Estimates, from a fitted model

# ML-estimated average atomic volume [Å³]; ML-estimated highest zone-center phonon frequency [meV]
CLi$_6$SO$_8$: 10.14 196
Ta$_2$SC$_2$H$_5$O$_6$: 11.31 369
Na$_2$VP$_2$O$_7$F$_3$: 13.02 156
HNa$_3$O$_2$: 12.85 236
CaF$_{15}$Li$_5$Zn$_4$: 10.61 72.3
AgH$_2$C$_2$SeBr: 16.75 334
HgH$_4$C$_6$INO$_2$: 13.66 407
Cs$_2$SI$_2$O$_5$: 25.3 134